β-AlIn0.25Ga0.75O3/β-Al0.5In0.5GaO3 interface, pseudomorphic on β-Ga2O3(−201) | an ML model of a dielectric-dependent hybrid + SOC (remark: this method failed a lab check) | conduction band step from β-AlIn0.25Ga0.75O3 to β-Al0.5In0.5GaO3 -0.53 eV